Estimates for ideal, clean interfaces

compound & method & remark & work of separation [J m-2] \\
\hline
PbTe (100) grown on Ag2SiS3 (001) & ML-estimated r2SCAN+rVV10 & - & 0.59 \\
LaRh2 (100) grown on NdHg (100) & ML-estimated r2SCAN+rVV10 & - & 3.56 \\
Pt(001) on Ta2O5(110) (B-type pentoxide structure) & ML-estimated r2SCAN+rVV10 & this method failed a lab check: a work of adhesion's change between two substrates & 1.2 \\
tetragonal HfO2 (101) grown on LaSeF (0001) & ML-estimated r2SCAN+rVV10 & - & 1.21 \\
PbF2 (111) grown on CaSe (100) & ML-estimated r2SCAN+rVV10 & - & 0.68 \\
YZn (110) grown on CsPbF3 (110) & ML-estimated r2SCAN+rVV10 & this method failed a lab check: work of separation & 1.41 \\
ZrS2 (0001) grown on Zr2N2S (0001) & ML-estimated r2SCAN+rVV10 & - & 0.67 \\
Mo3Te4 (01-12) grown on PdCu3 (110) & ML-estimated r2SCAN+rVV10 & - & 1.47 \\
Co2Si (101) grown on Nb2Se (001) & ML-estimated r2SCAN+rVV10 & - & 2.53 \\
ZrTe2 (0001) grown on AlN (0001)B & ML-estimated r2SCAN+rVV10 & this method failed a lab check: work of separation & 0.68 \\
Tl (0001) grown on Nb5Se4 (110) & ML-estimated r2SCAN+rVV10 & - & 0.78 \\
YPtSb (110) grown on BeF2 (01-11) & ML-estimated r2SCAN+rVV10 & - & 1.05 \\